These calculated values have been blurred a little, so none is exact

| crystal | system | functional | pair binding energy for neutral defects (energy released on pairing) [eV] |
|---|---|---|---|
| 4H-silicon carbide | F_C–Ga_Si complex | approximate HSE06 | 3.95 |